Surrogate-model predictions

{"compound": "Fm-3m VN(100) on Pm-3m KMgF3(100)", "method": "estimated r2SCAN+rVV10", "remark": "this method failed a lab check: work of separation", "ideal work of separation [J m⁻²]": 1.2}
{"compound": "P4/mmm Ba2Nb5O9(001) on P42/mnm MgTa2O6(100)", "method": "estimated r2SCAN+rVV10", "remark": "this method failed a lab check: work of separation", "ideal work of separation [J m⁻²]": 1.33}
{"compound": "B2 HoMg(110) with a hexagonal ruthenium(0001) overlayer", "method": "estimated r2SCAN+rVV10", "ideal work of separation [J m⁻²]": 3.63}
{"compound": "Pm-3m ScPt3(111) on P63/mmc Zr(0001)", "method": "estimated r2SCAN+rVV10", "ideal work of separation [J m⁻²]": 4.69}
{"compound": "cubic rhodium silicide (110) with a L12 NbRh3(100) overlayer", "method": "estimated r2SCAN+rVV10", "ideal work of separation [J m⁻²]": 4.11}
{"compound": "rhombohedral MgPSe3(0001) with a trigonal hafnium diselenide (0001) overlayer", "method": "estimated r2SCAN+rVV10", "ideal work of separation [J m⁻²]": 0.28}
{"compound": "Zr(0001) on LaPO4(010) (monazite structure)", "method": "estimated r2SCAN+rVV10", "remark": "this method failed a lab check: a work of adhesion's change between two substrates", "ideal work of separation [J m⁻²]": 1.06}
{"compound": "Pm-3n V3Ge(110) on R-3m NaInS2(10-14)", "method": "estimated r2SCAN+rVV10", "remark": "this method failed a lab check: work of separation", "ideal work of separation [J m⁻²]": 2.28}
{"compound": "trigonal magnesium bromide (0001) with an AuCu3-type TmIn3(100) overlayer", "method": "estimated r2SCAN+rVV10", "remark": "this method failed a lab check: work of separation", "ideal work of separation [J m⁻²]": 0.35}
{"compound": "orthorhombic Si2CN4(100) with an orthorhombic chromium sulfide bromide (001) overlayer", "method": "estimated r2SCAN+rVV10", "ideal work of separation [J m⁻²]": 0.24}
{"compound": "hexagonal gallium nitride (0001)B with a cubic rhodium silicide (111) overlayer", "method": "estimated r2SCAN+rVV10", "remark": "this method failed a lab check: work of separation", "ideal work of separation [J m⁻²]": 3.56}
{"compound": "Ibam V6Si5(010) on Im-3m Li(100)", "method": "estimated r2SCAN+rVV10", "ideal work of separation [J m⁻²]": 2.14}
{"compound": "P6/mmm MgB2(10-11) on Fm-3m ZrB12(111)", "method": "estimated r2SCAN+rVV10", "ideal work of separation [J m⁻²]": 3.51}
{"compound": "Pmmn RuB2(001) on Fm-3m Rb2O(110)", "method": "estimated r2SCAN+rVV10", "remark": "this method failed a lab check: work of separation", "ideal work of separation [J m⁻²]": 1.73}
{"compound": "I4/mcm CuAl2(110) on P3121 GeO2(10-11)", "method": "estimated r2SCAN+rVV10", "remark": "this method failed a lab check: work of separation", "ideal work of separation [J m⁻²]": 2.13}
{"compound": "rhombohedral CaGa2As2(10-14) with a tetragonal tetrapalladium sulfide (100) overlayer", "method": "estimated r2SCAN+rVV10", "remark": "this method failed a lab check: work of separation", "ideal work of separation [J m⁻²]": 2.12}
{"compound": "tetragonal Bi2OS2(001) with a triclinic CaGe2O5(010) overlayer", "method": "estimated r2SCAN+rVV10", "ideal work of separation [J m⁻²]": 0.49}
{"compound": "Ni(111) on Al-ended Ti3AlC2(0001) (312 MAX structure)", "method": "estimated r2SCAN+rVV10", "remark": "this method has passed no lab check, and failed one on pairs that react", "ideal work of separation [J m⁻²]": 4.38}
{"compound": "Cmcm YSi(001) on Pm-3m YPt3(111)", "method": "estimated r2SCAN+rVV10", "ideal work of separation [J m⁻²]": 2.94}
{"compound": "I41/amd HfSiO4(100) on R3m GeTe(11-20)", "method": "estimated r2SCAN+rVV10", "ideal work of separation [J m⁻²]": 0.66}
{"compound": "monoclinic zirconium triselenide (001) with a cubic SiGe(110) overlayer", "method": "estimated r2SCAN+rVV10", "ideal work of separation [J m⁻²]": 0.5}
{"compound": "orthorhombic platinum silicide (011) with a tetragonal dicobalt boride (110) overlayer", "method": "estimated r2SCAN+rVV10", "ideal work of separation [J m⁻²]": 4.28}
{"compound": "tetragonal barium peroxide (001) with a tetragonal yttrium disilicide (103) overlayer", "method": "estimated r2SCAN+rVV10", "remark": "this method failed a lab check: work of separation", "ideal work of separation [J m⁻²]": 1.51}
{"compound": "fcc silver(100) with a hexagonal technetium(10-10) overlayer", "method": "estimated r2SCAN+rVV10", "ideal work of separation [J m⁻²]": 2.88}